Estimates, from a fitted model

Table. ML-estimated bandgap [electronvolts].
Sr$_{0.97}$Ag$_{0.03}$CuO$_2$ = 1.44
SrGe$_{0.8}$Si$_{0.2}$O$_3$ = 4.86
MgTa2Ag2SnN6 = 1.89
potassium hexachlorotechnetate (K$_2$TcCl$_6$) = 2.17
Al$_{0.31}$PIn$_{0.69}$ = 2.12
NiCdC$_4$N$_4$ = 3.97
PtK$_2$O$_3$ = 1.39
Bi$_{0.85}$Sb$_{1.15}$O$_2$S = 1.77